| crystal | space group | system | theory | remark | result |
|---|---|---|---|---|---|
| Al4GeO8 (101) surface | P2_1 | from the bulk band edges | ML-r²SCAN | - | ionization energy 8.43 eV |
| MgZnMnSiO6 (010) surface | Cmce | - | ML-r2SCAN+rVV10 | - | ionization energy 6.88 eV |
| film of Cu3Au(111) on MoB2(10−14) (rhombohedral MoB2 type) | - | - | ML-r2SCAN+rVV10 | this method failed a lab check | work of separation 2.98 J/m² |
| Ba0.5Pb0.5TiO3/KTaO3 on La0.5Y0.5ScO3(001) | - | - | an ML model of a dielectric-dependent hybrid + spin-orbit coupling | this method failed a lab check | hole barrier from the first layer into the second 0.85 eV |
| amorphous W0.81Al0.19O1.746N0.646 | - | - | ML-r²SCAN | a learned potential made the glass | static dielectric constant 13.0 |
| R-3m CuGaO2(01-12) on Fd-3m Si(111), fit 2 | - | - | ML-r2SCAN+rVV10 with HSE06 band edges | - | valence offset (film less substrate) -1.24 eV |
| TeO2 | Pbca | (100) surface | ML-r²SCAN | - | ionization energy 5.89 eV |
| film of Ta(110) on Mo5Si3(101) (W5Si3 type) | - | - | ML-r2SCAN+rVV10 | this method failed a lab check | work of separation 4.90 J/m² |
| film of Pb(111) on Ca-terminated CaSnO3(010) (orthorhombic perovskite type) | - | - | ML-r2SCAN+rVV10 | this method failed a lab check | work of separation 0.54 J/m² |
| BeS(110) (F-43m) covered by CuAl(001) (C2/m) | - | - | ML-r2SCAN+rVV10 with HSE06 band edges | this method failed a lab check | electron barrier 1.54 eV |
| SrO | Fm-3m | Sr(i) migration, ion charge: 2, path: the easiest | ML-HSE06 on a learned potential's paths | - | migration barrier 0.54 eV |
| NaO(10-10) (P-62m)/SrO(100) (Fm-3m) interface | - | - | ML-r2SCAN+rVV10 | this method failed a lab check | work of separation 0.90 J/m² |
| amorphous Pt50Ti44Co6 | - | - | ML-r²SCAN | a learned potential made the glass | density 12.34 g/cm³ |
| amorphous Ti61N39 at 2.685 g/cm³ | - | - | ML-r²SCAN | a learned potential made the glass | static dielectric constant 16.8 |
| a-SiO2/(Te,V)Ox/a-HfO2 (Te:V = 75:25 in the interlayer) | - | - | ML-r²SCAN | a learned potential made the glass; this method failed a lab check; the HfO2 is largely crystalline | threshold shift -0.799 V |
| Cs2K3Li2Ag8V5O20 | I-42m | - | ML-r2SCAN+rVV10 | - | electron effective mass 1.38 electron masses |
| AcTaO4 | Pbca | - | ML-r²SCAN | - | predicted band gap 3.84 eV |
| Ba2SnS4 | P63mc | (10-10) surface | ML-r2SCAN+rVV10 | - | surface energy 0.47 J/m² |
| ordered PrCuTe1.5S0.5 | P2_1/c | - | ML-HSE06 with spin-orbit coupling | 4f levels left out | predicted band gap 0.72 eV |
| film of Re(0001) on Y2O3(110) (bixbyite type) | - | - | ML-r2SCAN+rVV10 with HSE06 band edges | - | electron barrier 2.15 eV |
| YZr2Co2NiSb3 | P3m1 | - | ML-r²SCAN | - | mean lattice thermal conductivity with one isotope of each element at 300 K by the Boltzmann equation in r2SCAN 11.1 W/(m K) |
| NaZn4As3 | R-3m | - | ML-r2SCAN+rVV10 | - | hole mass 0.47 m_e |
| amorphous Si0.67La0.33O0.917N0.612 | - | - | ML-HSE | a learned potential made the glass | predicted gap with tail states 4.25 eV |
| TeO(WO4) | P4/n | - | ML-HSE | - | formation energy -1.56 eV per atom |
| amorphous Sr53As47 oxide | - | - | ML-r²SCAN | a learned potential made the glass | formation energy -2.59 eV/atom |
| Mg4Ta6W6In2C9 (22-1) surface | C2/m | - | an ML model of the study of adsorption in HSE06+D4 (starting from r2SCAN's structures) | - | adsorption energy of O by HSE06+D4 -2.00 eV |
| Cs2UO2(P2O7) | Pmmn | interstitial H | ML-r2SCAN with HSE06 band edges | further charges may be stable | transition level above valence band (+1/0) 2.98 eV |
| K2ZnMo2O8 | P-3m1 | - | ML-r²SCAN | - | bulk modulus 41.6 GPa |
| FeZr(BO3)2 | R-3 | at 300 K | ML-r2SCAN+U | - | isotopically pure lattice thermal conductivity 7.8 W/(m K) |
| FeGeSi30 | P1 | zinc interstitial | an ML model of the study of a defect (r2SCAN, against HSE06's band edges) | further charges may be stable | defect's formation energy in mid-gap, under the growth that favours it 1.72 eV |
| CaMnO2 | Pna2_1 | - | ML-r2SCAN+U | - | bulk modulus 95 GPa |
| In(001) contact to ML MoSSe (Se side down) | - | - | ML-r2SCAN+rVV10 | - | unrelaxed work of separation 0.41 J/m² |